Surrogate-model predictions

crystal, symmetry, case, functional, remark, result
"crystalline InGaZnO4, with Ga and Zn ordered in rows", -, Al at a site normally held by Zn with substitutional Hf on the In site as its nearest neighbour, ML-HSE06, -, binding energy for E_F pinned at the valence band's top -0.19 eV
MgO, -, "Cl_O bound to a nearest-neighbour O vacancy with charge +3, rock-salt", estimated r2SCAN, -, energy barrier for diffusion (excluding formation) 2.33 eV
theta-Al2O3, -, single C atom replacing O paired with an extra H atom between lattice sites at nearest-neighbour distance, ML-predicted HSE06, -, binding energy (Fermi level at mid-gap) 1.81 eV
4H-SiC, -, interstitial K beside a P_Si substitution, estimated HSE06, shallow levels aren't counted, +2/0 charge-state transition energy above the VBM 2.77 eV
Si-I, -, pair made of vanadium at an interstitial site and iron at an interstitial site, surrogate HSE06, shallow levels aren't counted, double donor level (+2/+1) above Ev 0.31 eV
o-HfO2, Pca21, nearest-neighbour configuration of one O atom in an interstitial position and Li on the Hf sublattice, ML-HSE06, shallow levels aren't counted, transition level below conduction band (-1/-3) 4.05 eV
HfZrO4, Pc, "Ca_Zr-I_O pair, an ordered alloy", estimated HSE06, shallow levels aren't counted, transition level above valence band (+1/-1) 1.6 eV
β-Si3N4, -, single K interstitial with C occupying one Si site as its nearest neighbour, estimated HSE06, -, binding energy for all-neutral constituents 3.09 eV
α-quartz SiO2, -, substitutional Al on the Si sublattice paired with Cu substituting for Si, surrogate HSE06, shallow levels aren't counted, transition level above valence band (0/-1) 1.58 eV
bixbyite In2O3, -, K on In's site next to a vacancy of In, surrogate HSE06, -, binding energy of the complex formed via K_In(0) + v_In(+1) → K_In–v_In(+1) 2.69 eV
rutile SnO2, P42/mnm, C on O's site next to Sb on Sn's site, surrogate HSE06, shallow levels aren't counted, transition level above valence band (+7/+5) 0.51 eV
monoclinic ZrO2, -, silver atom occupying a zirconium site next to niobium replacing a zirconium atom, ML-estimated HSE06, -, binding energy (positive if they attract) (between neutral defects) 3.26 eV